Approximate values from a learned model for known or invented materials

Calculations on AuIr4La (#216) with ML-r²SCAN yield a predicted bandgap energy of 0.00 eV.
With ML-r²SCAN, we obtain for a (011)-oriented surface of BNbNi2 (#14) a work function Φ of 4.37 eV.
Calculations on Ga7Na8ScO16(O2)8 (Cm) with ML-r²SCAN yield a predicted bandgap energy of 3.23 eV.
Calculations on copper metasilicate (CuSiO3) (#166) with ML-r²SCAN yield an ε(0) of 4.88.
With ML-r2SCAN with HSE06's shift, we obtain for amorphous germanium gallium bismuth lanthanum oxide (Ge0.53Ga0.3Bi0.1La0.07O1.765) (remark: a learned potential made the glass; this method failed a lab check) a predicted band gap energy by the Tauc method of 4.29 eV.
Calculations on a (101)-oriented surface of Hg2SiTe4Zn (#121) (from the bulk band edges) with ML-HSE06 yield an E_vac − E_VBM of 5.21 eV.
Calculations on a film of gold(001) on yttrium orthovanadate (110) with ML-r2SCAN+rVV10 (remark: this method failed a lab check) yield a reversible work per unit area to separate the interface into two free surfaces of 0.54 J/m2.
Calculations on vacancy-mediated Nb self-diffusion in Cr3NbO15Th2 (#14) (ion charge: 2, path: the easiest) with ML-HSE06 on a learned potential's paths yield an Em of 2.40 eV.